Surrogate-model predictions for materials that may not exist

Crystal & Space group & Functional & G-modulus [GPa] \\
\hline
NaBa6Se4 & Cmcm & ML-r²SCAN & 12 \\
La₄Al₂ZnGe & Pm & ML-r²SCAN & 27 \\
Cs₂Ag₂PdY₃ & P2₁/m & ML-r²SCAN & 8 \\
TcRuSi & I4mm & ML-GGA-PBEsol & 149 \\
Cu₄Po₂SeCl & I4̄2m & ML-r2SCAN+rVV10 & 11 \\
NdLu₃Br₆ & P3̄c1 & ML-r2SCAN+rVV10 & 12 \\
SrNi₄Sn & Cmmm & ML-r²SCAN & 53 \\
HfNb(PO₄)₃ & R3c & ML-r²SCAN & 42 \\